# Neural-network predictions for known or invented materials (not first-principles results)

[ML-HSE06 + spin-orbit coupling] MgS0.3125Se0.6875/Mg0.4375Cd0.5625S on CdTe(001): estimated band gap Eg of Mg0.4375Cd0.5625S = 1.51 eV
[ML-HSE06 + spin-orbit coupling] GaSb/In0.5625Al0.4375As0.75Sb0.25 on InAs0.3125Sb0.6875(110): estimated band gap Eg of In0.5625Al0.4375As0.75Sb0.25 = 0.283 eV
[ML-HSE06 + spin-orbit coupling] In0.1875Al0.4375Ga0.375As0.375Sb0.625/AlSb interface (substrate: GaSb(001)): estimated band gap Eg of AlSb = 1.45 eV
[ML-HSE06 + spin-orbit coupling] CdSe/AlAs1−xSbx (x = 0.875) interface (substrate: InAs(001)): estimated band gap Eg of AlAs0.125Sb0.875 = 1.52 eV
[ML-HSE06 + spin-orbit coupling] AlSb/In0.8125Al0.1875As on GaSb(001): estimated band gap Eg of In0.8125Al0.1875As = 0.535 eV
[ML-HSE06 + spin-orbit coupling] InAs0.5625P0.4375/In0.5Ga0.5As on In0.5625Ga0.4375As(001): estimated band gap Eg of In0.5Ga0.5As = 0.631 eV
[ML-HSE06 + spin-orbit coupling] In0.75Ga0.25As0.8125Sb0.1875/InxGa1−xSb (x = 0.0625) interface (substrate: InAs(001)): estimated band gap Eg of In0.0625Ga0.9375Sb = 0.516 eV
[ML-HSE06 + spin-orbit coupling] GaP/AlxGa1−xP (x = 0.125) interface (substrate: Ge(110)): estimated band gap Eg of Al0.125Ga0.875P = 1.79 eV
[ML-HSE06 + spin-orbit coupling] Zn0.5625Mg0.4375S0.75Te0.25/ZnS0.0625Se0.9375 on ZnSe(001): estimated band gap Eg of ZnS0.0625Se0.9375 = 2.37 eV
[ML-HSE06 + spin-orbit coupling] ZnxMg1−xSe (x = 0.8125)/In0.5625Al0.4375As0.5625P0.4375 interface (substrate: InP(001)): estimated band gap Eg of In0.5625Al0.4375As0.5625P0.4375 = 1.67 eV
[ML-HSE06 + spin-orbit coupling] GaAs/In0.875Ga0.125As0.9375P0.0625 interface (substrate: GaAs0.4375P0.5625(001)): estimated band gap Eg of In0.875Ga0.125As0.9375P0.0625 = 0.467 eV
[ML-HSE06 + spin-orbit coupling] ZnSe/Hg0.5Cd0.5S on GaAs(001): estimated band gap Eg of Hg0.5Cd0.5S = 1.14 eV
[ML-HSE06 + spin-orbit coupling] Ge1−xSnx (x = 0.0625)/Si1−xGex (x = 0.40625) interface (substrate: Si0.75Ge0.25(001)): estimated band gap Eg of Si0.59375Ge0.40625 = 0.95 eV
[ML-HSE06 + spin-orbit coupling] AlP1−xSbx (x = 0.5625)/In0.8125Al0.125Ga0.0625P interface (substrate: InP(001)): estimated band gap Eg of In0.8125Al0.125Ga0.0625P = 1.55 eV
[ML-HSE06 + spin-orbit coupling] Al0.5625Ga0.4375N/In0.1875Al0.5Ga0.3125N on GaN(0001): estimated band gap Eg of In0.1875Al0.5Ga0.3125N = 3.39 eV
[ML-HSE06 + spin-orbit coupling] HgxMg1−xTe (x = 0.375)/InxAl1−xSb (x = 0.75) interface (substrate: InSb(001)): estimated band gap Eg of In0.75Al0.25Sb = 0.383 eV
[ML-HSE06 + spin-orbit coupling] AlP0.5Sb0.5/In0.875Ga0.125P on CdTe(001): estimated band gap Eg of In0.875Ga0.125P = 0.323 eV
[ML-HSE06 + spin-orbit coupling] AlxGa1−xAs (x = 0.125)/In0.625Al0.375As0.25P0.75 interface (substrate: InP(001)): estimated band gap Eg of In0.625Al0.375As0.25P0.75 = 1.74 eV
[ML-HSE06 + spin-orbit coupling] GaAs1−xPx (x = 0.75)/ZnSe interface (substrate: GaAs(001)): estimated band gap Eg of ZnSe = 2.30 eV
[ML-HSE06 + spin-orbit coupling] InxAl1−xAs (x = 0.625)/Al0.125Ga0.875As0.5625Sb0.4375 interface (substrate: CdS0.625Se0.375(001)): estimated band gap Eg of Al0.125Ga0.875As0.5625Sb0.4375 = 0.73 eV
[ML-HSE06 + spin-orbit coupling] ZnxCd1−xSe (x = 0.4375)/HgxMg1−xS (x = 0.6875) interface (substrate: InP(001)): estimated band gap Eg of Hg0.6875Mg0.3125S = 1.29 eV
[ML-HSE06 + spin-orbit coupling] In0.25Ga0.75As0.75Sb0.25/InxAl1−xP (x = 0.375) interface (substrate: GaAs(001)): estimated band gap Eg of In0.375Al0.625P = 2.14 eV
[ML-HSE06 + spin-orbit coupling] ZnxCd1−xSe (x = 0.5625)/HgSe interface (substrate: GaAs(001)): estimated band gap Eg of HgSe = 0.307 eV
[ML-HSE06 + spin-orbit coupling] InxGa1−xAs (x = 0.0625)/In0.0625Ga0.9375As0.875P0.125 interface (substrate: GaAs(001)): estimated band gap Eg of In0.0625Ga0.9375As0.875P0.125 = 1.31 eV